ML estimates for possibly hypothetical materials (not calculations).

Q: What does ML-r2SCAN+rVV10 give for a (100)-oriented PdCo8 surface in No. 139?
A: The E_surf is 2.69 J m⁻².

Q: What does ML-r2SCAN give for a (10-14)-oriented B3InO6 surface in No. 146?
A: The E_surf is 0.73 J m⁻².

Q: What does ML-r2SCAN+rVV10 give for a (001)-oriented MoBi31As16S31Cl surface in No. 6?
A: The E_surf is 0.36 J m⁻².

Task: estimate the ML-r2SCAN result for a (101)-oriented Au2CaSi2 surface in No. 139.
Answer: E_surf 0.93 J m⁻²